# Machine-learning estimates for real and hypothetical materials (not first-principles results)

CsIn(HAsO4)2 (P21/c) by ML-DFT (r2SCAN) => formation energy -1.53 eV per atom
La8CoFe4 (R-3m) by ML-DFT (r2SCAN) => formation energy 0.18 eV per atom
Nd2Cd6S9 (P4/nmm) by ML-r2SCAN+rVV10 => formation energy -1.20 eV per atom
La3BiO (Pm-3m) by ML-r2SCAN+rVV10 => formation energy -1.71 eV per atom
Mg6InAg (Amm2) by ML-DFT (r2SCAN) => formation energy -0.07 eV per atom
BaMoO4 (barium molybdate) (I41/a) by ML-DFT (r2SCAN) => formation energy -2.76 eV per atom
Zr3BiN (Pm-3m) by ML-DFT (PBEsol) => formation energy -0.83 eV per atom
Pm5Cu6 (Cmmm) by ML-DFT (r2SCAN) => formation energy -0.17 eV per atom
La8Ge6As3Pd8 (P-6m2) by ML-DFT (r2SCAN) => formation energy -1.11 eV per atom
Fe3Te9Mo2W3 (P3m1) by ML-r2SCAN+rVV10 => formation energy -0.09 eV per atom
TmIn3Al8P12 (P1) by ML-DFT (r2SCAN) => formation energy -0.67 eV per atom
PtZrO4 (P-3m1) by ML-r2SCAN+rVV10 => formation energy -2.08 eV per atom